Task: estimate the ML-RPBE result for the (110) surface of Th2Pd2Bi (P4/mbm).
Answer: adsorption energy of H by RPBE -0.50 eV

Q: What does ML-RPBE give for the NiTa (112) surface (I41/amd)?
A: The adsorption energy of H by RPBE is -0.72 eV.

Task: estimate the ML-RPBE result for the (111) surface of ScHf2Ge2 (P4/mbm).
Answer: adsorption energy of N by RPBE -2.44 eV

Q: What does ML-RPBE give for the Ca3MgSnTe5 (11-20) surface (P3m1)?
A: The adsorption energy of N by RPBE is 1.34 eV.

Q: What does ML-RPBE give for the Ta4HgTe2 (103) surface (I4/mmm)?
A: The adsorption energy of O by RPBE is -1.43 eV.

Q: What does ML-BEEF-vdW, on RPBE's structures give for the (0001) surface of Ni3Se4 (R-3m)?
A: The adsorption energy of O by BEEF-vdW is 2.07 eV.

Task: estimate the ML-r2SCAN result for the Mn2Ge (210) surface (Pnma).
Answer: adsorption energy of N by r2SCAN -0.68 eV

Task: estimate the ML model of the study of adsorption in HSE06 (starting from r2SCAN's structures) result for the LaBi2CuO4N2 (130) surface (Cccm).
Answer: adsorption energy of CO by HSE06 -0.65 eV

Task: estimate the ML-RPBE result for the (11-20) surface of MgZn4Se5 (P3m1).
Answer: adsorption energy of H by RPBE 1.78 eV

Task: estimate the ML-r2SCAN result for the (105) surface of Cu5Au6As (I4/mmm).
Answer: adsorption energy of NH3 by r2SCAN -0.72 eV

Task: estimate the ML model of the study of adsorption in HSE06+D4 (starting from r2SCAN's structures) result for the (100) surface of PdAuO (P213).
Answer: adsorption energy of CH3 by HSE06+D4 0.15 eV

Task: estimate the ML-RPBE result for the La2Zn (101) surface (I4/mmm).
Answer: adsorption energy of C by RPBE 1.73 eV

Task: estimate the ML model of the study of adsorption in HSE06 (starting from r2SCAN+rVV10's structures) result for the (120) surface of Ag2ZnSnS4 (I-4).
Answer: adsorption energy of O by HSE06 2.24 eV

Task: estimate the ML model of the study of adsorption in HSE06 (starting from r2SCAN's structures) result for the Ni6Pt2B8I (112) surface (C2/m).
Answer: adsorption energy of H by HSE06 -0.57 eV

Task: estimate the ML model of the study of adsorption in HSE06 (starting from r2SCAN's structures) result for the CoNiSn (013) surface (Pnma).
Answer: adsorption energy of O by HSE06 0.36 eV

Task: estimate the ML-r2SCAN result for the PmUSn3 (010) surface (Cmmm).
Answer: adsorption energy of CO by r2SCAN -1.08 eV

Q: What does an ML model of the study of adsorption in HSE06 (starting from r2SCAN's structures) give for the BaSc2B2O (001) surface (P4/mmm)?
A: The adsorption energy of H by HSE06 is -0.53 eV.

Q: What does ML-RPBE give for the Li2Mg2Cu (01-12) surface (R-3m)?
A: The adsorption energy of H by RPBE is -0.30 eV.

Q: What does an ML model of the study of adsorption in HSE06+D4 (starting from r2SCAN's structures) give for the BiTa3S4 (010) surface (Pmn21)?
A: The adsorption energy of H2O by HSE06+D4 is -0.75 eV.

Task: estimate the ML-RPBE result for the (42-3) surface of AgPd2Te2 (C2).
Answer: adsorption energy of OOH by RPBE 4.33 eV

Task: estimate the ML-RPBE result for the (101) surface of Y3ZnGaNi15Pd5 (P4/mmm).
Answer: adsorption energy of CH3 by RPBE 0.48 eV

Task: estimate the ML model of the study of adsorption in HSE06+D4 (starting from r2SCAN's structures) result for the BiTiTe (100) surface (P213).
Answer: adsorption energy of HCOO by HSE06+D4 -2.11 eV

Q: What does ML-RPBE give for the (011) surface of PtAl (Pnma)?
A: The adsorption energy of O by RPBE is 0.01 eV.

Q: What does ML-RPBE give for the LaAlGe3 (11-20) surface (R3m)?
A: The adsorption energy of N by RPBE is -0.21 eV.